Ba2Rh (C2/m)
functional: ML-r2SCAN+rVV10
plasmonic quality −ε1/ε2 at 633 nm: 0.00

Pd3Au12Zn (P4/mmm)
functional: ML-r2SCAN meta-GGA
plasmonic quality −ε1/ε2 at 633 nm: 0.72

Y2Pt3CdGa4 (P-4m2)
functional: ML-r2SCAN meta-GGA
plasmonic quality −ε1/ε2 at 633 nm: 0.58

Ca2Ni4AgGa3 (P-4m2)
functional: ML-r2SCAN meta-GGA
plasmonic quality −ε1/ε2 at 633 nm: 0.62

MgAu4Ga3 (P2/m)
functional: ML-r2SCAN meta-GGA
plasmonic quality −ε1/ε2 at 633 nm: 1.09

Zn5Al2 (Ibam)
functional: ML-r2SCAN meta-GGA
plasmonic quality −ε1/ε2 at 633 nm: 1.69

Rh4Pd2Sn2B (I4/mmm)
functional: ML-r2SCAN meta-GGA
plasmonic quality −ε1/ε2 at 633 nm: 0.25

Hf8Zn32PtAu7 (C2/m)
functional: ML-r2SCAN meta-GGA
plasmonic quality −ε1/ε2 at 633 nm: 0.09

Y6V3ZnSe5 (C2/c)
functional: ML-r2SCAN meta-GGA
plasmonic quality −ε1/ε2 at 633 nm: 0.00

Ba3Ni4In4 (Immm)
functional: ML-r2SCAN meta-GGA
plasmonic quality −ε1/ε2 at 633 nm: 0.23

Sr9Y6Zn10Ag10 (C2/m)
functional: ML-r2SCAN meta-GGA
plasmonic quality −ε1/ε2 at 633 nm: 0.83

Pt2ZnCa4 (R-3m)
functional: ML-r2SCAN meta-GGA
plasmonic quality −ε1/ε2 at 633 nm: 0.57

ZnAg4Rh3O2 (C222)
functional: ML-r2SCAN meta-GGA
plasmonic quality −ε1/ε2 at 633 nm: 0.15

Rh2SnTe (Im-3m)
functional: ML-r2SCAN+rVV10
plasmonic quality −ε1/ε2 at 633 nm: 0.04

Ni3SiP12 (R-3)
functional: ML-r2SCAN meta-GGA
plasmonic quality −ε1/ε2 at 633 nm: 0.02

Y6AlAs3S2 (C2/m)
functional: ML-r2SCAN meta-GGA
plasmonic quality −ε1/ε2 at 633 nm: 0.00

TaPdZn2 (P4/mmm)
functional: ML-r2SCAN meta-GGA
plasmonic quality −ε1/ε2 at 633 nm: 0.39

SrScZn2 (P4/mmm)
functional: ML-r2SCAN meta-GGA
plasmonic quality −ε1/ε2 at 633 nm: 0.13

Y6MgAl10Zn2Ag (I-4c2)
functional: ML-r2SCAN meta-GGA
plasmonic quality −ε1/ε2 at 633 nm: 0.06

WRh2Cu (P-3m1)
functional: ML-r2SCAN meta-GGA
plasmonic quality −ε1/ε2 at 633 nm: 0.06

SrRhGa4Ge2 (P4/mmm)
functional: ML-r2SCAN meta-GGA
plasmonic quality −ε1/ε2 at 633 nm: 0.09

Mg3Ir (Cmcm)
functional: ML-r2SCAN meta-GGA
plasmonic quality −ε1/ε2 at 633 nm: 0.34

La4TiIrAu2 (P2/m)
functional: ML-r2SCAN meta-GGA
plasmonic quality −ε1/ε2 at 633 nm: 0.44

Al3Au2 (I4/mmm)
functional: ML-r2SCAN meta-GGA
plasmonic quality −ε1/ε2 at 633 nm: 0.48

CuAu3In (C2/m)
functional: ML-r2SCAN meta-GGA
plasmonic quality −ε1/ε2 at 633 nm: 1.24

La2PdO (Cmcm)
functional: ML-r2SCAN meta-GGA
plasmonic quality −ε1/ε2 at 633 nm: 0.13

Sr5Ni2Al5 (C2/m)
functional: ML-r2SCAN meta-GGA
plasmonic quality −ε1/ε2 at 633 nm: 0.47

TaPd2Ir (Ama2)
functional: ML-r2SCAN meta-GGA
plasmonic quality −ε1/ε2 at 633 nm: 0.00

Hf8In (I4/mmm)
functional: ML-r2SCAN meta-GGA
plasmonic quality −ε1/ε2 at 633 nm: 0.24

Si2Ni7Pt3 (I-4)
functional: ML-r2SCAN meta-GGA
plasmonic quality −ε1/ε2 at 633 nm: 0.35

Ti3CuN (Pnma)
functional: ML-r2SCAN meta-GGA
plasmonic quality −ε1/ε2 at 633 nm: 0.01

TaPd12In3 (I4_122)
functional: ML-r2SCAN meta-GGA
plasmonic quality −ε1/ε2 at 633 nm: 0.20